Surrogate-model predictions

| Formula | System | Method | Result |
|---|---|---|---|
| alpha-Al2O3 | Fe on Al's site next to interstitial Co | ML-predicted HSE06 | association energy for Fe_Al(0) + Co_i(+2) → Fe_Al–Co_i(+2) 0.33 eV |
| β-Ga2O3 | Ga atom at an interstitial site next to a K atom at an interstitial site | ML-HSE06 | binding energy (positive if they attract) (Ga_i(+3) + K_i(+1) → Ga_i–K_i(+4)) -0.89 eV |